Machine-learning estimates, not calculations

formula; system; method; complex binding energy for total charge +3 [eV]
hexagonal GaN; As at a site normally held by Ga next to C substituting for Ga; ML-estimated HSE06; -0.12